Surrogate-model predictions

monoclinic hafnia [#14], N–vacancy complex (NO–VO) / estimated HSE / binding energy (positive if they attract) (N_O(-1) + v_O(+1) → N_O–v_O(0)) 0.44 eV
θ-aluminum oxide [#12], Si–Fe complex (Si_Al–Fe_i) / ML-HSE / binding energy (positive if they attract) (between neutral defects) 0.65 eV
magnesium oxide, Lu–Sc complex (LuMg–ScMg) / surrogate HSE / binding energy (positive if they attract) (Lu_Mg(0) + Sc_Mg(0) → Lu_Mg–Sc_Mg(0)) 0.6 eV
anatase (titanium dioxide), N–Na complex (N_O–Na_i) / surrogate HSE / binding energy (positive if they attract) (between neutral defects) 2.03 eV
aluminum, vacancy-mediated Ga diffusion on the Al sublattice / ML-predicted r²SCAN / migration barrier 0.84 eV
diamond cubic Si [Fd-3m], interstitial Si next to interstitial Si / ML-HSE / binding energy (positive if they attract) (Si_i(0) + Si_i(0) → Si_i–Si_i(0)) 3.64 eV
rhombohedral yttrium oxyfluoride, W interstitial migration, q = +2 / ML-estimated r²SCAN / migration barrier 1.88 eV
cubic boron nitride [#216], Ba–vacancy complex (BaB–VN) / surrogate HSE / binding energy (positive if they attract) (Fermi level at the conduction band's bottom) 3.91 eV
monoclinic ZrO2 [P21/c], Sr on Zr's site next to interstitial vanadium (V, which isn't a vacancy) / ML-predicted HSE (remark: shallow levels aren't counted) / transition level above valence band (+1/0) 2.74 eV
ZnO [P63mc], Ar migration by the interstitial mechanism, wurtzite, charge 0 / ML-r²SCAN / migration barrier 0.68 eV
SiC [P63mc], Sr migration by the vacancy mechanism, 4H, on Si's site, paired with a vacancy of Si, charge -2 / estimated r²SCAN / migration barrier 3.96 eV
gallium nitride, Li–vacancy complex (LiGa–VGa) / surrogate HSE (remark: shallow levels aren't counted) / transition level above valence band (0/-1) 1.27 eV
rutile tin dioxide [#136], C–Lu complex (CSn–LuSn) / estimated HSE (remark: shallow levels aren't counted) / transition level above valence band (0/-1) 1.32 eV
rhombohedral LAO, Hf–Mn complex (HfAl–MnAl) / estimated HSE / binding energy (positive if they attract) (Fermi level at the conduction band's bottom) 0.57 eV
zircon-type ZrSiO4, Ga–vacancy complex (GaSi–VZr) / ML-predicted HSE / binding energy (positive if they attract) (Ga_Si(-1) + v_Zr(-4) → Ga_Si–v_Zr(-5)) -1.23 eV
rutile germania [#136], H–Na complex (H_i–Na_i) / surrogate HSE (remark: shallow levels aren't counted) / transition level above valence band (+2/0) 3.61 eV
bixbyite indium(III) oxide, Mo interstitial migration, q = +2 / estimated r²SCAN / migration barrier 1.66 eV
α-quartz SiO2 [P3221], P on Si's site next to interstitial N / estimated HSE / binding energy (positive if they attract) (P_Si(+1) + N_i(+1) → P_Si–N_i(+2)) -1.38 eV
gallium phosphide, vacancy-mediated Hf diffusion on the Ga sublattice, q = -2 / ML-HSE / migration barrier 2.14 eV
β-Ga2O3 [C2/m], Li on Ga's site next to Re on Ga's site / ML-HSE (remark: shallow levels aren't counted) / transition level above valence band (0/-1) 3.34 eV
gallium arsenide, Se–F complex (Se_As–F_i) / ML-estimated HSE / binding energy (positive if they attract) (between neutral defects) 1.7 eV
cubic carbon [#227], Be–Cr complex (BeC–CrC) / surrogate HSE / binding energy (positive if they attract) (Be_C(-1) + Cr_C(+1) → Be_C–Cr_C(0)) 4.77 eV
tetragonal tin monoxide, As interstitial migration, q = +5 / estimated HSE / migration barrier 1.29 eV
beta-silicon nitride [#176], Ge–S complex (GeSi–SN) / surrogate HSE / binding energy (positive if they attract) (Fermi level at mid-gap) 0.13 eV